1. Zr4W2Cu3 (space group P-3m1), (10-10) surface: ML-DFT-r2SCAN WF 3.4 eV
2. AgV2PO8 (space group P-3m1): ML-DFT-r2SCAN hole effective mass 7 mₑ
3. calcium magnesium pyrophosphate (space group P-1), magnesium-site vacancy: an ML model of the study of a defect (r2SCAN, against HSE06's band edges, with one trapped carrier's self-interaction removed) (remark: further charges may be stable) defect formation energy for a midgap Fermi level, minimized over the allowed atomic chemical potentials -0.2 eV
4. TiPd2Zn (space group Fm-3m): ML-DFT-r2SCAN ω_p 4.6 eV